Rough figures, taken from calculations and perturbed at random

Within approximate HSE06, Ti-site Nb paired with Ti-site Sc in antiferrodistortive strontium titanate (remark: sensitive to the host's soft mode; the perfect host can distort, which the reference lacks) is found to have a pairing energy for neutral defects (positive = bound) of 3.27 eV.
Within approximate HSE06, Al on Hf's site next to F on O's site in HfZrO4 (Pc) (an ordered alloy) is found to have a (−1/−2) thermodynamic transition level above the valence band edge of 5.62 eV.
Within approximate HSE06, Zn-site Li paired with Se-site N in zinc selenide is found to have a pairing energy for Fermi level in the middle of the gap (positive = bound) of -0.79 eV.
Within approximate HSE06, a single vacancy paired with F in an interstitial position in silicon is found to have a pairing energy for (V_Si-F_i)^{+1} formed from V_Si^{0} + F_i^{+1} (positive = bound) of 2.29 eV.
Within approximate HSE06, O-site F paired with a vacancy on the O sublattice in hafnium silicate (I41/amd, no. 141) is found to have a pairing energy for (F_O-V_O)^{+1} formed from F_O^{+1} + V_O^{0} (positive = bound) of 0.4 eV.
Sb on Ge's site next to a vacancy of Ge in rutile GeO2 (P42/mnm) was studied in approximate HSE06 (remark: v_Ge(-4) may not be converged; v_Ge can rearrange into a lower defect), where its pairing energy for (Sb_Ge-V_Ge)^{-3} formed from Sb_Ge^{+1} + V_Ge^{-4} (positive = bound) equals 1.94 eV.
Within approximate HSE06, Hf-site Sr paired with a vacancy on the O sublattice in monoclinic hafnium oxide is found to have a pairing energy for (Sr_Hf-V_O)^{-1} formed from Sr_Hf^{-2} + V_O^{+1} (positive = bound) of 1.7 eV.
Within approximate HSE06, F on O's site next to a vacancy of Mg in MgO (Fm-3m) is found to have a pairing energy for Fermi level at the conduction band minimum (positive = bound) of 1.44 eV.
Within approximate HSE06, C-site Cl paired with a C interstitial in 4H-silicon carbide (P63mc, no. 186) (remark: Cl_C–C_i(-1) has rearranged away from the named sites) is found to have a pairing energy for (Cl_C-C_i)^{-1} formed from Cl_C^{0} + C_i^{-1} (positive = bound) of 3.71 eV.
Within approximate HSE06, Y on Al's site next to a vacancy of Al in alpha-Al2O3 (R-3c) (remark: the host may rearrange around Y_Al–v_Al(+3); Y_Al–v_Al can rearrange into a lower defect; v_Al(+2) can rearrange into a lower defect; the host may rearrange around v_Al(+2); v_Al can rearrange into a lower defect) is found to have a pairing energy for (Y_Al-V_Al)^{+3} formed from Y_Al^{+1} + V_Al^{+2} (positive = bound) of 0.9 eV.
An As antisite on the Ga site paired with As-site O in gallium arsenide was studied in approximate HSE06, where its pairing energy for neutral defects (positive = bound) equals 2.25 eV.
Within approximate HSE06, Zr-site La paired with O-site N in zircon-type ZrSiO4 is found to have a pairing energy for (La_Zr-N_O)^{+1} formed from La_Zr^{-1} + N_O^{+2} (positive = bound) of 0.63 eV.